| formula | space group | case | functional | remark | result |
|---|---|---|---|---|---|
| Rb2Y5Sn3Mo6Se7 | P-6 | (111) surface | an ML model of the study of adsorption in HSE06 (starting from r²SCAN+rVV10's structures) | - | HSE06 adsorption energy of CO -1.25 eV |
| P4/nmm SrHBr(001) on Pnnm RuAs2(101) | - | - | ML-r²SCAN+rVV10 | this method failed a lab check | work per unit area to separate the interface into two free surfaces 0.40 J/m² |